Surrogate-model predictions

| Crystal | Space group | Case | Theory | Remark | Result |
|---|---|---|---|---|---|
| hexagonal La2O3 | P-3m1 | Al in place of one La atom next to Ta substituting for La | surrogate HSE06 | shallow levels aren't counted | -1/-2 level, VBM-referenced 5.05 eV |
| 3C-GaP | - | F_P-Mg_Ga complex | ML-predicted HSE06 | shallow levels aren't counted | +1/0 level, VBM-referenced 1.27 eV |
| alpha-quartz GeO2 | P3121 | complex of aluminum in place of one germanium atom and magnesium in place of one germanium atom | estimated HSE06 | shallow levels aren't counted | position of the 0/-1 level above the VBM 2.02 eV |
| HfZrO4 | Pc | Fe on the Zr sublattice immediately neighbouring Y at a site normally held by Zr, an ordered alloy | ML-predicted HSE06 | shallow levels aren't counted | -2/-3 thermodynamic level (from VBM) 3.43 eV |
| monoclinic HfO2 | - | P-on-O substitution paired with the Be_i defect at nearest-neighbour distance | ML-estimated HSE06 | shallow levels aren't counted | +5/+1 ionization level above the VBM 1.9 eV |
| θ-Al2O3 | C2/m | nearest-neighbor pair of Zr at an Al site and a N_O substitution | estimated HSE06 | shallow levels aren't counted | thermodynamic charge transition level (+2/+1) from the valence band 0.77 eV |
| 4H-SiC | - | complex of Te at a site normally held by Si and Sc occupying one C site at nearest-neighbour separation | ML-HSE06 | shallow levels aren't counted | ε(+3/+2) referenced to the valence band edge 0.31 eV |
| rhombohedral LaAlO3 | - | 1NN complex of a single Be atom replacing Al with one Mn atom in place of a host Al atom | estimated HSE06 | shallow levels aren't counted | thermodynamic +1/0 level above the valence band 0.97 eV |
| cubic In2O3 | - | nearest-neighbor pair of a V_In vacancy and a Na atom occupying an In site | surrogate HSE06 | shallow levels aren't counted | transition level above valence band (0/-1) 1.39 eV |
| diamond (C) | - | oxygen in place of one carbon atom next to substitutional titanium on the carbon sublattice | surrogate HSE06 | shallow levels aren't counted | location of ε(-1/-2) above the valence band edge 4.71 eV |
| 2H-MoS2 | P63/mmc | single Zr atom replacing Mo next to the Ta-on-Mo substitution | ML-estimated HSE06 | shallow levels aren't counted | -1/-2 level relative to the VBM 0.2 eV |
| wurtzite GaN | - | C at a N site paired with Y substituting for Ga | ML-HSE06 | shallow levels aren't counted | transition level above valence band (0/-1) 1.4 eV |
| monoclinic ZrO2 | - | interstitial O adjacent to the F interstitial | ML-HSE06 | shallow levels aren't counted | transition level above valence band (+1/-1) 1.48 eV |
| bulk hexagonal BN | - | Hf on B's site next to P on N's site | ML-HSE06 | shallow levels aren't counted | ε(+1/-1) above the valence band maximum 3.53 eV |
| wurtzite BeO | - | complex of a single Ga atom replacing O and interstitial Na at nearest-neighbour separation | ML-predicted HSE06 | shallow levels aren't counted | E(+1/0) − E_VBM 3.46 eV |
| zinc-blende AlAs | - | La substituting for Al paired with substitutional Re on the Al sublattice | estimated HSE06 | shallow levels aren't counted | +2/+1 ionization level above the VBM 0.5 eV |
| wurtzite AlN | - | Fe_Al-Mg_Al pair | ML-HSE06 | shallow levels aren't counted | (+1/0) level measured from the valence band maximum 0.17 eV |
| MgO | Fm-3m | Mg on O's site next to Nb on Mg's site | ML-estimated HSE06 | shallow levels aren't counted | transition level above valence band (+5/+4) 1.91 eV |
| diamond cubic Si | Fd-3m | P on Si's site next to interstitial C | estimated HSE06 | shallow levels aren't counted | (+1/0) level measured from the valence band maximum 0.57 eV |
| zircon-type HfSiO4 | - | complex of iodine on the oxygen site and a hafnium vacancy | ML-estimated HSE06 | shallow levels aren't counted | transition level for +2/+1 relative to the VBM 0.57 eV |
| bixbyite Y2O3 | - | substitutional P on the O sublattice beside Hf substituting for Y | ML-predicted HSE06 | shallow levels aren't counted | location of ε(-1/-2) above the valence band edge 5.59 eV |
| β-Ga2O3 | - | Fe atom occupying a Ga site next to an extra, interstitial Co atom | ML-HSE06 | shallow levels aren't counted | (+1/0) level measured from the valence band maximum 3.23 eV |
| ZB InP | - | nearest-neighbor pair of an Y_In substitution and a C_P substitution | surrogate HSE06 | shallow levels aren't counted | 0/-1 charge-state transition energy above the VBM 0.06 eV |